crystal; method; interfacial energy per unit area (γ_int) [J/m2]
Y5Si3 on diamond(111); ML-r2SCAN meta-GGA; 2.92